Surrogate-model predictions

[surrogate DFT-r2SCAN] NiSi2 [Fm-3m], Br migration by the vacancy mechanism, fluorite-type, on Si's site, paired with a vacancy of Si: migration barrier = 1.7 eV
[estimated DFT-r2SCAN] 3C-carborundum [F-43m], diffusion of interstitial phosphorus, 1- charge state: migration barrier = 1.61 eV
[ML-DFT-r2SCAN] fluorite-type cobalt disilicide [Fm-3m], migration of the C_Co–V_Co pair: migration barrier = 2.82 eV
[surrogate DFT-r2SCAN] LiTaO3 [R3c], Ru migration by the interstitial mechanism, rhombohedral, charge +4: migration barrier = 2.37 eV
[ML-estimated DFT-r2SCAN] zinc-blende indium monophosphide [F-43m], diffusion of interstitial oxygen, 2- charge state: migration barrier = 1.85 eV
[ML-DFT-HSE06] zinc-blende ZnTe [F-43m], diffusion of interstitial palladium, neutral charge state: migration barrier = 0.34 eV
[ML-estimated DFT-r2SCAN] YF3 [Pnma], B migration by the interstitial mechanism, orthorhombic, charge -1: migration barrier = 1.07 eV
[estimated DFT-r2SCAN] zinc-blende ZnSe [F-43m], diffusion of interstitial cobalt, 2+ charge state: migration barrier = 0.5 eV